Neither calculated nor measured, every value below is a machine-learned model's estimate of what the named method would find. Some random noise has been added.

Q: What is the surrogate HSE06 binding energy (positive if they attract) (between neutral defects) for Mg on B's site next to interstitial N in BN (F-43m)? A: 1.37 eV.
For reference, the surrogate r2SCAN+rVV10 work of separation (relaxed, with the impurity staying on whichever surface gives the lower energy) for a layer of NiAl (110) on a substrate of Ti2N (110) with 6.3 atoms/nm² of fluorine sandwiched between them (remark: this method has passed no lab check, and failed one on pairs that react) is 0.4 J/m².
With the surrogate HSE06 functional, the complex binding energy (neutral defects, energy cost of separating the pair) for a defect pair of a C interstitial defect and Ni replacing Ti (C$_\text{i}$–Ni$_\text{Ti}$) in rutile titanium dioxide (#136) works out to 2.3 eV.
Density functional theory with surrogate HSE06 puts the binding energy of the complex for neutral pair from neutral constituents (positive means attraction) for a Pt–Hf defect pair (Pt(Si)–Hfᵢ) in zinc-blende Si₀.₅Ge₀.₅ (F4̄3m, an ordered alloy) at about 1.84 eV.
The surrogate r²SCAN result for the relaxed work of adhesion of Pb (001) on RhSi (110) with 10.3 magnesium atoms per square nanometre where the two meet (remark: not checked against measurements) is 1.2 J/m².
We consider a layer of Ru (0001) on a substrate of OsO2 (110) with 11.6 hydrogen atoms per square nanometre sandwiched between them (remark: not checked against measurements), for which the surrogate r²SCAN work of separation (relaxed, with the impurity staying on whichever surface gives the lower energy) is 1.1 J/m².
For the incremental binding energy (separate cluster and interstitial minus the combined complex, all neutral) for a monovacancy with three Te substituted in its first shell in Si after capturing the N_i defect, the surrogate HSE06 value is about 1.70 eV.
The surrogate HSE06 number for the pairing energy (positive if bound) for neutral pair from neutral constituents of F on N's site next to interstitial F in wurtzite GaN (P63mc) is 4.34 eV.
In this work, the best-site segregation energy (interface minus semiconductor interior) for the As_Si substitutional defect at the boundary between Si (110) and a film of In (remark: an idealized interface) at the surrogate r²SCAN level is -0.88 eV.
The value we adopt for the surrogate HSE06 binding energy (positive if they attract) (between neutral defects) of substitutional S on the O site neighboring substitutional Ta on the Be site (S_O–Ta_Be) in bromellite (BeO) is about -0.13 eV.
Here the binding energy (positive if they attract) (between neutral defects) for a defect pair of As on the N site and vanadium on the Al site in 2H-AlN is given by surrogate HSE06 as 1.27 eV.
The surrogate r²SCAN functional places the impurity-modified work of separation for Mg (0001) deposited over 2/3 ML of fluorine on W-terminated W2B (001) (remark: not checked against measurements) at 2.3 J/m².
The surrogate r2SCAN+rVV10 data give the relaxed film-substrate work of separation for W (110) deposited over 3.5 atoms/nm² of phosphorus on La2SiO5 (-101) (remark: this method failed a lab check: a work of adhesion's change between two substrates) as about 0.7 J/m².
With exchange and correlation described by surrogate r²SCAN, the relaxed adhesion energy (work per area to split the interface, minimized over which surface keeps the impurity) for the interface between Au (111) and YVO4 (100) containing 11.2 oxygen atoms per square nanometre (remark: not checked against measurements) is 0.3 J/m².
Note that the surrogate r²SCAN dopant segregation energy (best interface site relative to the semiconductor interior, negative if the interface is preferred) for a single lithium interstitial sitting between the a-CaO film and the Si (100) surface (remark: an idealized interface; a learned potential made the glass) is about -1.20 eV.
Result for a substitutional tellurium atom at the interface of Si (110) with an overlayer of Ni3B (remark: an idealized interface), surrogate r²SCAN level, interfacial segregation energy: -1.98 eV.
